# Output of a DFT surrogate for possibly hypothetical materials (not calculations)

formula & symmetry & case & method & remark & result \\
\hline
crystalline MoCdN2/a-ZrO2 interface, with 7 interfacial O atoms per nm² & - & - & ML-DFT (r2SCAN) & a learned potential made the glass & work per unit area to separate the interface without relaxation 3.3 J/m2 \\
HfGeO & P21/c & (012) slab & ML-DFT (r2SCAN) & - & γ_surf 1.1 J/m2 \\
Sn(SCN)2 & P-1 & - & ML-r2SCAN+rVV10 & - & effective hole mass 1.2 m₀ \\
ThSeSBr2 & P-1 & - & ML-r2SCAN+rVV10 & - & m_e* 4 m₀ \\
K3Li2GaMo4O16 & I-42d & - & ML-DFT (r2SCAN) & - & shear modulus 13 GPa \\
Ti2CdTe3Se5 & P4mm & (100) slab & ML-r2SCAN+rVV10 & - & γ_surf 0.3 J/m2 \\
amorphous silicon germanium calcium oxide (Ge/(Si+Ge+Ca) = 0.26, Ca/(Si+Ge+Ca) = 0.09) & - & - & ML-r2SCAN with HSE06's shift & a learned potential made the glass; this method failed a lab check & estimated band gap energy by the Tauc method 5.7 eV \\
interface of BiScO3 with CaSnO3 grown on SrTiO3(001) & - & - & an ML model of a dielectric-dependent hybrid + spin-orbit coupling & this method failed a lab check & CBO (CaSnO3 − BiScO3) -0.1 eV \\
orthorhombic HfSi(210)/tetragonal YPO4(100) contact, coincidence cell 2 & - & - & ML-r2SCAN+rVV10 with HSE06 band edges & this method failed a lab check & barrier height Φ_Bn 3.0 eV \\
Li3TaO4 & I-43m & interstitial H atom & ML-DD-RSH-CAM & further charges may be stable & (0/-) thermodynamic transition level above the valence band edge 6.3 eV \\
Pm7Mn9O28 & Cm & - & ML-r2SCAN+U & - & m_e* 1.3 m₀ \\
K4Ti3S14 & C2/c & interstitial H atom & an ML model of the study of a defect (r2SCAN+rVV10, against HSE06's band edges) & further charges may be stable & energy of formation of the defect with the Fermi energy at the gap centre, in the growth limit that favours it 1.0 eV \\
amorphous As11Ge24Te46Se19 & - & - & ML-r2SCAN+rVV10 & a learned potential made the glass & elastic modulus 20 GPa \\
Fm-3m PbS(100) on C2/m As2Te3(201) & - & - & ML-r2SCAN+rVV10 with HSE06 band edges & - & VBO (PbS − As2Te3) 0.5 eV \\
TaB on InGaP2(110) & - & - & ML-DFT (r2SCAN) & - & interfacial energy 1.6 J/m2 \\
C30H28N2O4 & P-1 & (100) slab & ML-RPBE & - & ΔE_N (RPBE) 2.0 eV \\